Estimates from a network trained on simulations for materials that may not exist

We ran ML-r2SCAN on ZrSbZn (space group P4/mmm, No. 123) and found that its average imaginary part of the interband relative permittivity (800–2500 nm) is 18. When intermetallic CePrSn3Pt3 (space group Pnma, No. 62) is calculated with ML-r2SCAN, the average imaginary part of the interband relative permittivity (800–2500 nm) is 30. We ran ML-r2SCAN on CoPd4Pt5 (space group P4/mmm) and found that its average imaginary part of the interband relative permittivity (800–2500 nm) is 58. When intermetallic DyCuGa (space group P-62m, No. 189) is calculated with ML-r2SCAN, the average imaginary part of the interband relative permittivity (800–2500 nm) is 32. We ran ML-r2SCAN on intermetallic Ti2Rh3Cu2 (space group C2/m, No. 12) and found that its average imaginary part of the interband relative permittivity (800–2500 nm) is 38. We ran ML-r2SCAN on the lead chromium sulfide PbCrS2 (space group P4/nmm, No. 129) and found that its average imaginary part of the interband relative permittivity (800–2500 nm) is 7. We ran ML-r2SCAN on intermetallic TmCd3 (space group Cmcm, No. 63) and found that its average imaginary part of the interband relative permittivity (800–2500 nm) is 37. We ran ML-r2SCAN on intermetallic YZrAl2 (space group Pmmm, No. 47) and found that its average imaginary part of the interband relative permittivity (800–2500 nm) is 31. When intermetallic AlMg2Ga4 (space group Immm, No. 71) is calculated with ML-r2SCAN, the average imaginary part of the interband relative permittivity (800–2500 nm) is 41. When intermetallic Cu3Fe4 (space group I4/mmm, No. 139) is calculated with ML-r2SCAN, the average imaginary part of the interband relative permittivity (800–2500 nm) is 29. When intermetallic PtIr3Au2 (space group P4/mmm, No. 123) is calculated with ML-r2SCAN, the average imaginary part of the interband relative permittivity (800–2500 nm) is 78. We ran ML-r2SCAN on the hafnium niobium gallium carbide HfNb3Ga2C2 (space group P3m1, No. 156) and found that its average imaginary part of the interband relative permittivity (800–2500 nm) is 30.